Machine-learning estimates, not calculations

Formula  Theory  Work of interfacial separation [J/m2]
Fm-3m Co2FeAl(111) on P63/mcm Hf5Ge3(0001)  ML-estimated r2SCAN+rVV10  4.32
Pnma SrSnO3(010) on I-42d CdGeAs2(100)  ML-estimated r2SCAN+rVV10  1.23